According to ML-HSE06 + SOC, the CdSe/CdS heterojunction, (001) orientation, at the in-plane lattice constant of Zn0.4375Cd0.5625Se (remark: this method failed a lab check) has an electron barrier from the first layer into the second of 0.14 eV.

At the ML-r2SCAN+U and HSE06 level, Li2MnPtS2O9 [P1] shows a static permittivity of 6.8.

At the ML-r2SCAN with HSE06 band edges level, 6H-SiC(0001) covered by LaSn3 (remark: this method failed a lab check) shows an electron barrier of 1.05 eV.

At the ML-r²SCAN level, CoPt on amorphous SiO2 (remark: a learned potential made the glass) shows a unrelaxed work of separation of 0.58 J/m².